1. glassy ZrO$_2$-PbO-B$_2$O$_3$ (molar ratio 79.4:14.8:5.8): ML-r2SCAN with HSE06's shift (remark: a learned potential made the glass; this method failed a lab check) estimated band gap energy by the Tauc method 4.4 eV
2. barium titanium sulfide (Ba$_2$TiS$_4$) (P2$_1$/m), Ga$_{Ti}$ defect, under the most favorable growth conditions for the defect: ML-r2SCAN+rVV10 with HSE06 band edges (remark: further charges may be stable) E$_{form}$ (E$_F$ at midgap) 0.2 eV
3. SrGa2B2O7 (P-1): ML-r2SCAN hole effective mass 8 mₑ
4. BaSn0.5Ti0.5O3/LaSc0.75Y0.25O3 on AgTa0.25Sb0.75O3(001): an ML model of a dielectric-dependent hybrid with spin–orbit coupling (remark: this method failed a lab check) conduction-band edge of the second layer above that of the first layer 1.6 eV
5. silicon disulfide (P-3m1), Hf$_{Si}$ defect: an ML model of the study of a defect (r2SCAN+rVV10, against HSE06's band edges) (remark: further charges may be stable) defect formation enthalpy at mid-gap E$_F$ under the growth conditions most favourable to the defect 0.2 eV
6. BaCdGeTe$_4$ (0 1 0) surface (Ama2): ML-r2SCAN+rVV10 valence band maximum below the vacuum level 4.8 eV
7. sodium silver oxide (NaAg$_3$O$_2$) (Ibam): ML-r2SCAN modulus of elasticity in shear 16 GPa
8. fcc Pt(100)/cubic CaO(100): ML-r2SCAN+rVV10 with HSE06 band edges (remark: this method failed a lab check) φ$_{Bn}$ 2.9 eV
9. La$_3$YAl$_9$Ga$_3$C$_{12}$ (P-1), Si$_{Al}$ defect: ML-r2SCAN with HSE06 band edges (remark: further charges may be stable) trap level E$_t$ − E$_v$ (0/+1) 1.0 eV
10. amorphous Si38Mg27Al20Sr15 oxide: ML-r2SCAN with HSE06's shift (remark: a learned potential made the glass; this method failed a lab check) estimated band gap energy by the Tauc method 5.9 eV
11. manganese oxide (Mn$_5$O$_8$) (P6$_3$mc), (11-20) face: ML-r2SCAN valence band maximum below the vacuum level 5.6 eV
12. Sr$_2$SiS$_4$ (Pnma), Si$_{S}$ defect: ML-HSE06 (remark: further charges may be stable) trap level E$_t$ − E$_v$ (−1/0) 2.8 eV
13. Rh host with F solute at T = 750 K: ML-r2SCAN Gibbs energy of GB segregation -1.4 eV
14. melt-quenched amorphous Fe$_{60}$Li$_{29}$Si$_{11}$: ML-r2SCAN (remark: a learned potential made the glass; the modulus is about 15% above a fully relaxed glass's) elastic modulus (E) 89 GPa
15. RhB$_{26}$N$_{27}$ (Cm): ML-r2SCAN+rVV10 formation energy per atom -1.3 eV atom⁻¹
16. hexagonal Hf$_5$Si$_3$(10-10)/c-BN(110): ML-r2SCAN+rVV10 with HSE06 band edges (remark: this method failed a lab check) φ$_{Bn}$ 3.0 eV
17. β-AlGaO3/β-Al0.75Ga1.25O3 on β-Al0.5In0.25Ga1.25O3(−201): an ML model of a dielectric-dependent hybrid with spin–orbit coupling (remark: this method failed a lab check) conduction-band edge of the second layer above that of the first layer -0.2 eV
18. Ge(111)–NiP interface: ML-r2SCAN specific interface energy γ$_i$ 1.0 J/m2
19. Fe$_6$Te$_2$PbO$_{17}$ (P2$_1$): ML-r2SCAN+U estimated E$_{gap}$ 1.7 eV
20. niobium pentoxide (C2/m), Cl$_{O}$ defect, under the most favorable growth conditions for the defect: ML-r2SCAN with HSE06 band edges (remark: further charges may be stable) E$_{form}$ (E$_F$ at midgap) 0.1 eV
21. rubidium actinium sulfide (RbAcS$_2$) (R-3m), (10-17) face: ML-r2SCAN+rVV10 surface energy 0.5 J/m2
22. junction between Ga$_{0.375}$In$_{0.625}$P and InAs, coherently strained to (001)-oriented InP: ML-HSE06 with spin–orbit coupling (remark: this method failed a lab check) conduction-band edge of the second layer above that of the first layer -0.6 eV
23. Al host with Au solute at T = 650 K: ML-r2SCAN Gibbs energy of GB segregation -0.4 eV
24. Na3Os4O12 (Im-3): ML-r2SCAN Drude plasma energy ħΩ_p 2.5 eV